- PaCu4Pt (space group F-43m), (110) surface: ML-RPBE adsorption energy of atomic hydrogen at the GGA-RPBE level -0.48 eV
- lanthanum disilicate (011) with a Ba₃As₂O₈ (011̄2) overlayer: ML-r2SCAN+rVV10 (remark: this method failed a lab check) ideal work of separation 1.16 J/m2
- Ti5Ge3 on ZnTe(001): ML-r²SCAN interfacial energy 0.77 J/m2
- Al-terminated aluminum diboride (0001) (aluminium diboride structure) with a cobalt (0001) overlayer: ML-r2SCAN+rVV10 (remark: this method failed a lab check) ideal work of separation 3.80 J/m2
- Al4 Ca3 Ir8 Se1 (space group I4/mmm), (101) slab: ML-r2SCAN+rVV10 vacuum work function 4.00 eV
- β-Al₀.₅In₀.₂₅Ga₁.₂₅O₃/β-Al₀.₇₅Ga₁.₂₅O₃ heterostructure on a (2̄01) β-AlGaO₃ substrate: an ML model of a dielectric-dependent hybrid + spin-orbit coupling (remark: this method failed a lab check) band offset CBM(β-Al₀.₇₅Ga₁.₂₅O₃) − CBM(β-Al₀.₅In₀.₂₅Ga₁.₂₅O₃) 0.39 eV
- germanium-antimony-selenium-sulfur glass (25 at.% Ge, 27 at.% Sb, 20 at.% Se and 28 at.% S): ML-r2SCAN+rVV10 (remark: a learned potential made the glass) Young's modulus 25.7 GPa
- As2 Cl6 H7 N1 O1 (space group R3): ML-r2SCAN+rVV10 E_f -0.78 eV atom⁻¹